Surrogate-model predictions

When I-43m Pd16S7(110) on Pm-3m TbMg(110) is calculated with ML-predicted r2SCAN+rVV10, the work of separation is 3.38 J m-2.
We ran ML-predicted r2SCAN+rVV10 on P4/mmm MnAl(001) on Fm-3m NaCl(100) (remark: this method failed a lab check: work of separation) and found that its work of separation is 0.47 J m-2.